Rough figures, taken from calculations and perturbed at random.

Method: approximate r2SCAN meta-GGA; property: migration barrier ΔEm in all three dimensions (upper limit); structure: Zr_{i} migration in orthorhombic YF3 (2+ charge state, unpaired electrons: 2) (remark: If the spin changes on the way, to 0 unpaired electrons, the barrier in r2SCAN could be as low as 1.15 eV, or lower if opposite spins part; If the spin changes on the way, to 0 unpaired electrons, the barrier in HSE06 could be as low as 1.09 eV, or lower if opposite spins part); value: 1.98 eV.
The approximate r2SCAN+rVV10 with HSE06 band edges VBO (AlInAs2 relative to CaO2) for AlInAs2 (112) [zincblende (110)]/CaO2 (001) is 1.5 eV.
With exchange and correlation described by approximate HSE06 with spin–orbit coupling, the CBO (Al0.75Ga0.25As relative to In0.6875Ga0.3125P) for In0.6875Ga0.3125P/Al0.75Ga0.25As on In0.6875Ga0.3125P(001) is about 0.7 eV.
The entry for Au migration by the interstitial mechanism in ZrO2 (P21/c, monoclinic, charge +3) records the approximate r2SCAN meta-GGA migration barrier ΔEm in all three dimensions (upper limit) as 4.00 eV.
Density functional theory with approximate r2SCAN meta-GGA puts the trap level Et − Ev (0/−1) for the (F_{i}–Zr_{Si}) defect complex in alpha-quartz SiO2 (remark: Zr_Si–F_i can rearrange into a lower defect) at 1.6 eV.
Approximate r2SCAN+rVV10 with HSE06 band edges puts the VBO (antimonene relative to WSe2) for the WSe2/antimonene vdW heterojunction (remark: this method failed a lab check: barrier for holes) at about 0.55 eV.
The approximate r2SCAN meta-GGA functional places the partitioning energy (bulk Si0.75Ge0.25 minus bulk Si) for interstitial oxygen at the interface of Si0.75Ge0.25 grown on (001)-oriented silicon (areal density 1.69 × 10¹⁴ cm⁻²) (remark: the alloy is an ordered stand-in; a nearly equal site gives another shift) at 0.0 eV.
The Wad (unrelaxed) that approximate r2SCAN+rVV10 assigns to a Cd (10-10) contact to 1L-Sb2Te3 is about 0.39 J/m².
Estimated E_seg (from bulk Si) for substitutional Zn on Ge or Si sites at the Si/Si0.75Ge0.25(001) heterointerface (areal density 1.66 × 10¹⁴ cm⁻²) (remark: the alloy is an ordered stand-in) (approximate HSE06 hybrid DFT): about -0.3 eV.
The short answer is that the approximate r2SCAN meta-GGA E_seg at the most stable site for the Pt host with Ti solute at T = 500 K is about -0.09 eV.
Evaluating the binding energy Eb for neutral defects (positive = bound) for the (P_{C}–Mg_{Si}) defect complex in 4H-SiC with approximate HSE06 hybrid DFT gives 3.4 eV.
In approximate r2SCAN+rVV10, the Wad (unrelaxed) associated with an Os (0001) contact to 1L-MoTe2 is 1.85 J/m².
The VBO (Ag2GeS3 relative to AlP) that approximate r2SCAN+rVV10 with HSE06 band edges assigns to Ag2GeS3 (100)/AlP (110) is -0.19 eV.
Note that the approximate HSE06 hybrid DFT binding energy Eb for neutral defects (positive = bound) for the (W_{Mo}–P_{S}) defect complex in molybdenite (MoS2) (No. 194) is about 0.2 eV.
The approximate r2SCAN+rVV10 with HSE06 band edges value of the VBO (Mo0.75W0.25S2 relative to MoSeS) for the MoSeS/MoxW1−xS2 (x = 0.75) vdW heterojunction (remark: this method failed a lab check: barrier for holes) is about 0.02 eV.
